Machine-learning estimates, not calculations

Formula	Theory	Remark	Work of separation [J/m²]
Co₂Si(100)/KNdS₂(0001) interface	estimated r2SCAN+rVV10	this method failed a lab check: work of separation	0.61
LuPd(110)/BaNiO₃(101̄0) interface	estimated r2SCAN+rVV10	this method failed a lab check: work of separation	3.33
TaRu(111)/TbHg(100) interface	estimated r2SCAN+rVV10	-	3.78
Fm-3m TiN(100) on P63/mmc Er(0001)	estimated r2SCAN+rVV10	-	2.54
hexagonal ZnS(101̄0)/t-HfO₂(001) interface	estimated r2SCAN+rVV10	-	0.57
Cmcm YGe(111) on Fm-3m Co2MnSn(100)	estimated r2SCAN+rVV10	-	3.16
TaB(010)/MnF₂(110) interface	estimated r2SCAN+rVV10	this method failed a lab check: work of separation	2.2
PdHg(110)/LuPd(110) interface	estimated r2SCAN+rVV10	-	2.7